formula & space group & case & theory & remark & formation energy with Fermi level at valence band top (charge +1) [eV] \\
\hline
ordered Hg₀.₇₅Zn₀.₂₅S & P4̄3m, No. 215 & point defect F_S, in the growth that favours it most & ML-r2SCAN+rVV10 with HSE06 band edges & further charges may be stable & -0.1 \\